Task: estimate the ML-r2SCAN result for Sn3AlIr4Y2 (P-4m2, no. 115).
Answer: bulk modulus K 145 GPa

Q: What does ML-r2SCAN give for Nb13O14 (P-1)?
A: The bulk modulus K is 225 GPa.

Task: estimate the ML-r2SCAN result for MnNb8Al4Si5C9 (P2/c).
Answer: bulk modulus K 203 GPa

Task: estimate the ML-r2SCAN result for IrRhZr2 (P21/m, no. 11).
Answer: bulk modulus K 177 GPa

Task: estimate the ML-r2SCAN result for Ba3TaO6 (R-3).
Answer: bulk modulus K 78 GPa

Task: estimate the ML-r2SCAN result for YVSe4 (P6/mmm).
Answer: bulk modulus K 22.2 GPa

Task: estimate the ML-r2SCAN result for Mn4W2O9 (Cc).
Answer: bulk modulus K 147 GPa

Q: What does ML-r2SCAN give for Ba6PtZn2 (P21/c)?
A: The bulk modulus K is 13.9 GPa.